Calculated results with some random noise added

{"formula": "wurtzite GaN", "case": "Ga_i defect and a single Mn atom replacing Ga on neighbouring sites", "xc": "approximate HSE06", "remark": "Mn_Ga–Ga_i(+2) has rearranged away from the named sites", "equilibrium binding energy at mid-gap [eV]": 3.23}